Estimated by a model fitted to DFT

monoclinic ZrO2 (space group P21/c), N occupying one O site next to a single C interstitial / surrogate HSE06 / binding energy for all-neutral constituents: 2.76 eV
monoclinic HfO2, nearest-neighbor pair of a lanthanum atom occupying a hafnium site and a beryllium atom occupying a hafnium site / estimated HSE06 / charge-neutral pair binding energy: 1.95 eV